Provenance: each value below was estimated by a machine-learned model emulating the named method, and none was calculated or measured. Some random noise has been added.

Q: What is the ML-estimated r2SCAN interfacial segregation energy (energy at the preferred interface site, taking the semiconductor interior as zero) for an interstitial sodium atom at the germanium(110) face beneath a layer of platinum silicide (MnP type) (remark: an idealized interface)? A: about -0.9 eV.
Based on ML-estimated r2SCAN+rVV10, the relaxed separation energy per unit area for copper(001) deposited over 1/4 ML of oxygen on cobalt monosilicide (110) (remark: this method has passed no lab check, and failed one on pairs that react) is estimated at about 2.0 J/m².
Density functional theory with ML-estimated r2SCAN puts the relaxed work of separation (impurity left on the energetically preferred surface) for aluminum(001) in contact with magnesium oxide (001) across an interface containing 5.1e14 atoms/cm² of nitrogen (remark: not checked against measurements) at 0.67 J/m².
Note that the ML-estimated r2SCAN segregation energy (best interface site versus semiconductor bulk, negative values favour pile-up) for an extra carbon atom between lattice sites placed at the a-Al$_{0.6}$Hf$_{0.4}$O$_{1.7}$-on-SiGe(100) interface (remark: an idealized interface; a learned potential made the glass) is -0.75 eV.
[ML-estimated HSE06] The interstitial binding energy (relative to the existing neutral cluster and a distant neutral interstitial, positive if bound) for one nitrogen atom in an interstitial position held at the dopant-decorated vacancy SeV in Si is 4.1 eV.
For the tin(100)/rhenium diboride (11$\bar{2}$0) interface after the addition of a sheet density of 7.1e14 carbon atoms per cm² (remark: not checked against measurements), the work of separation (relaxed, with the impurity staying on whichever surface gives the lower energy) expected from ML-estimated r2SCAN is 0.9 J/m².
The pairing energy for neutral defects (positive means attraction) for the (Te_Ge + P_Ge) complex in diamond-cubic Ge, according to ML-estimated HSE06, is 1.0 eV.
We consider substitutional beryllium on the Si site located at the silicon(110)/palladium monosilicide (MnP type) boundary (remark: an idealized interface), for which the ML-estimated r2SCAN solute segregation energy (energy with the dopant at its preferred interface site less that with it in the semiconductor) is about -1.6 eV.
The ML-estimated r2SCAN+rVV10 value of the relaxed film-substrate work of separation for an interface holding 1/4 ML of oxygen between nickel monoaluminide (110) and lithium aluminate (100) (remark: this method failed a lab check: a work of adhesion's change between two substrates) is about 0.7 J/m².
Note that the ML-estimated HSE06 binding energy of the complex (neutral pair from neutral constituents, energy released on pairing) for a Sn–Sb defect pair (SnZn–SbS) in cubic zinc sulphide is 3.5 eV.
Checked the ML-estimated r2SCAN segregation energy (minimum dopant energy over interface sites minus its energy within the semiconductor) for the platinum monogermanide/silicon(111) heterointerface hosting a single platinum interstitial (remark: an idealized interface) and got -1.4 eV.
